Surrogate-model predictions

compound & theory & separation work [J/m^2] \\
\hline
cubic TiW (100) [bcc (100)] on a face-centered cubic Ni (100) substrate & estimated r2SCAN+rVV10 & 4.7 \\